Task: estimate the ML-r2SCAN+rVV10 result for monoclinic La1 Rh1 (Cm) (remark: without LO-TO splitting).
Answer: ω_max(Γ) 141 cm^-1

Task: estimate the ML-r2SCAN meta-GGA result for Co2P on c-BN(110).
Answer: interfacial energy 3.76 J/m2

Q: What does ML-r2SCAN meta-GGA give for the (011) surface of TmFe6Al6 (Immm)?
A: The work function φ is 4.03 eV.

Task: estimate the ML-HSE06 hybrid DFT result for monoclinic Ac1 Se3 Si1 (P21/c).
Answer: predicted bandgap 3.13 eV

Task: estimate the ML-r2SCAN+rVV10 result for the (001) surface of FeSi2 (Cmcm).
Answer: specific surface energy 2.31 J/m2

Q: What does ML-r2SCAN+rVV10 with HSE06 band edges give for the HfSe2 (0001)/OsAs2 (001) heterojunction, fit 2?
A: The valence band offset (HfSe2 relative to OsAs2) is -0.25 eV.

Task: estimate the ML-r2SCAN meta-GGA result for the (0001) surface plane of rhombohedral Ge3 Pt2 Ru2 Sb2 (R-3m).
Answer: specific surface energy 0.57 J/m2

Task: estimate the ML model of a learned potential result for a-Se0.42Si0.35As0.23.
Answer: ρ_mass 3.41 g cm⁻³

Task: estimate the ML-r2SCAN meta-GGA result for the (-1 1 2) surface plane of triclinic Ca5 Cl5 K3 Rb2 S5 (P-1).
Answer: ionization energy 4.63 eV

Task: estimate the ML-r2SCAN+rVV10 result for amorphous Sc72Hf28 oxide (remark: a learned potential made the glass).
Answer: mass density ρm 5.66 g cm⁻³

Q: What does ML-r2SCAN+rVV10 give for Na8Ti8S31 (P1) (at 300 K)?
A: The lattice thermal conductivity κ_pure of isotopically pure material is 0.79 W/m·K.

Task: estimate the ML-r2SCAN+rVV10 with HSE06 band edges result for the Cd (10-10)–single-layer BiOI interface (remark: this method failed a lab check).
Answer: electron Schottky barrier -0.42 eV

Q: What does ML-r2SCAN meta-GGA give for CaZn2O3 (Imm2)?
A: The effective hole mass is 1.95 m_0.

Task: estimate the ML-r2SCAN meta-GGA result for Zr2CuSbS5 (Ima2).
Answer: high-frequency dielectric constant 12.6

Q: What does an ML model of the study of a defect (r2SCAN, against HSE06's band edges) give for a hydrogen interstitial (H_i) in orthorhombic ordered In0.5Al0.5N (Pna21) (remark: further charges may be stable)?
A: The defect formation energy E_f (EF at midgap, most favorable chemical potentials) is 0.83 eV.

Q: What does ML-r2SCAN meta-GGA give for Sn3GeMo4O16 (Pm)?
A: The static dielectric constant ε0 is 13.4.

Q: What does ML-r2SCAN meta-GGA give for a solid solution of vanadium in ruthenium at a temperature of 400 K?
A: The segregation free energy at grain boundaries (ΔF_seg) is -0.18 eV.

Task: estimate the ML-r2SCAN+U result for Fe4P2O11 (P-1).
Answer: K0 130 GPa

Task: estimate the ML-r2SCAN meta-GGA result for Li2ThCl6 (P42/mnm).
Answer: optical dielectric constant calculated with r2SCAN 3.03

Q: What does ML-r2SCAN+rVV10 with HSE06 band edges give for R32 Ni3Se2(01-12) on F-43m BeTe(110) (remark: this method failed a lab check)?
A: The electron Schottky barrier is 1.62 eV.

Q: What does ML-r2SCAN meta-GGA give for the (2 0 1) surface plane of tetragonal Fe1 Pd1 (P4/mmm)?
A: The work function φ is 4.40 eV.

Task: estimate the ML-r2SCAN meta-GGA result for Ga5RuO4 (C2/m).
Answer: E_f -1.37 eV per atom

Q: What does an ML model of a dielectric-dependent hybrid + spin-orbit coupling give for SrZrO3/La0.5Bi0.5InO3 on SrTiO3(001) (remark: this method failed a lab check)?
A: The conduction band offset (La0.5Bi0.5InO3 relative to SrZrO3) is -0.67 eV.

Task: estimate the ML-r2SCAN meta-GGA result for Tl3VH18C12S10 (P-1).
Answer: predicted bandgap 0.92 eV

Task: estimate the ML-r2SCAN meta-GGA result for the (1 0 1) surface plane of tetragonal B4 Cu4 Tb1 (P42/nmc).
Answer: work function φ 3.51 eV

Task: estimate the ML-r2SCAN meta-GGA result for the (1 0 0) surface plane of monoclinic C15H18O2S (P21).
Answer: specific surface energy 0.03 J/m2

Q: What does an ML model of a dielectric-dependent hybrid + spin-orbit coupling give for β-Al1.5In0.5O3/β-Al1.25Ga0.75O3 on β-Al0.25In0.25Ga1.5O3(−201) (remark: this method failed a lab check)?
A: The valence band offset (β-Al1.5In0.5O3 relative to β-Al1.25Ga0.75O3) is 0.15 eV.

Q: What does ML-HSE06 hybrid DFT give for tetragonal Ge1 La2 S8 W1 (I-4)?
A: The high-frequency dielectric constant is 6.95.

Task: estimate the ML-HSE06 + spin-orbit coupling result for an In0.1875Al0.5625Ga0.25As0.9375Sb0.0625/InAsP (P fraction 0.9375) heterostructure, strained to GaAs (001) (remark: this method failed a lab check).
Answer: valence band offset (In0.1875Al0.5625Ga0.25As0.9375Sb0.0625 relative to InAs0.0625P0.9375) 0.16 eV

Task: estimate the ML-HSE06 + spin-orbit coupling result for Si0.5625Ge0.4375/Si0.9375Sn0.0625 on Ge(001) (remark: this method failed a lab check).
Answer: valence band offset (Si0.5625Ge0.4375 relative to Si0.9375Sn0.0625) 0.14 eV

Q: What does ML-HSE06 hybrid DFT give for a-Ge0.43Te0.32Ga0.2As0.05 (remark: a learned potential made the glass)?
A: The predicted bandgap energy with band tails omitted is 1.52 eV.

Task: estimate the ML-r2SCAN meta-GGA result for tetragonal Ga1 Ir1 Pt1 Ti1 (I-4m2).
Answer: E_f -0.89 eV per atom